A fitted model's guesses for real and hypothetical materials (not first-principles results)

formula & space group & theory & estimated lowest direct bandgap [eV] \\
\hline
C$_{26}$H$_{34}$N$_{2}$O$_{4}$ & P1, #1 & ML-r²SCAN+rVV10 & 3.93 \\
C12H16Br2N2W2O7S2 & C2 & ML-r²SCAN+rVV10 & 2.82 \\